Estimates for ideal, clean interfaces

Calculations on orthorhombic Pd₃S(110)/fcc Pd(111) with ML-estimated r2SCAN+rVV10 yield a work of separation (WoS) of 2.83 J m-2.

With ML-estimated r2SCAN+rVV10, we obtain for Cr(110) bonded to β-silicon nitride-structured Si₃N₄(0001) (remark: this method failed its lab check) an interfacial cleavage energy of 3.29 J m-2.

With ML-estimated r2SCAN+rVV10, we obtain for tetragonal BaNb₄O₆(001)/L21 Co₂FeAl(100) a work of separation (WoS) of 3.15 J m-2.

Calculations on P63/mmc Ta4AlC3(0001) on Pm-3m TmIn3(110) with ML-estimated r2SCAN+rVV10 yield a work of separation (WoS) of 3.05 J m-2.

Calculations on fcc Co(110)/A15 Cr₃Si(110) with ML-estimated r2SCAN+rVV10 yield a work of separation (WoS) of 6.02 J m-2.

Calculations on cubic YIr₂(111)/trigonal BaMg₂As₂(0001) with ML-estimated r2SCAN+rVV10 (remark: this method failed a lab check: work of separation) yield a work of separation (WoS) of 2.14 J m-2.

Calculations on P-3m1 ZrTe2(0001) on R-3 CrGeTe3(0001) with ML-estimated r2SCAN+rVV10 (remark: this method failed a lab check: work of separation) yield a work of separation (WoS) of 0.32 J m-2.

Calculations on cubic ScPt(111)/α-V₃S(110) with ML-estimated r2SCAN+rVV10 yield a work of separation (WoS) of 2.66 J m-2.